These calculated values have been blurred a little, so none is exact.

With the approximate r²SCAN functional, the site energy when replacing silicon in the interior of Si₀.₂₅Ge₀.₇₅, with the main interface site taken as zero for N substituting for Ge or Si at the interface of Ge grown on Si₀.₂₅Ge₀.₇₅(001) (at a coverage of 1.59 × 10¹⁴ atoms cm⁻²) (remark: another sort of site lies lower; the alloy is an ordered stand-in) works out to about 0.08 eV.
System: Tl in place of Ge at the interface of GaAs on Ge(001) (1.55×10¹⁴ per cm²); functional: approximate r²SCAN; ΔE (substituting for Ge in Ge atomic layer 3, relative to the main interface site): 0.65 eV.
Here the site energy when replacing nitrogen in the interior of In₀.₂₅Ga₀.₇₅N, with the main interface site taken as zero for substitutional Sb on the N site at the In₀.₂₅Ga₀.₇₅N/GaN(0001) interface (at a coverage of 2.85 × 10¹⁴ atoms cm⁻²) is given by approximate r²SCAN as about 0.11 eV.
Q: What is the approximate HSE06 site energy when replacing phosphorus in the interior of In₀.₅Al₀.₅P, with the main interface site taken as zero for Te in place of P at the interface of In0.5Al0.5P on In0.5Ga0.5P(001) (1.55×10¹⁴ per cm²)? A: about 0.12 eV.
Going by approximate HSE06, the site energy w.r.t. the main interface site (substitutional, bulk-like Si) for substitutional C on Ge or Si sites at the Si₀.₅Ge₀.₅/Si(111) interface (at a coverage of 1.95 × 10¹⁴ atoms cm⁻²) (remark: the alloy is an ordered stand-in) should be 0.11 eV.
Modelling Se in place of Ge or Si at the interface of Si0.5Ge0.5 on Si(111) (1.95×10¹⁴ per cm²) (remark: the alloy is an ordered stand-in) with approximate r²SCAN, one finds that the site energy when replacing germanium in the interior of Si₀.₅Ge₀.₅, with the main interface site taken as zero is 0.01 eV.
When substitutional C on the N site at the Al₀.₂₅Ga₀.₇₅N/GaN(0001) interface (at a coverage of 2.85 × 10¹⁴ atoms cm⁻²) is treated with approximate HSE06, the E_rel (N site, GaN atomic layer 2, main interface site = 0) is about 0.1 eV.
